Compound  Case  Functional  Remark  ε(+/0) − E$_v$ [eV]
α-Li$_3$CrF$_6$  fluorine interstitial  ML-hybrid DFT (HSE06)  further charges may be stable  0.8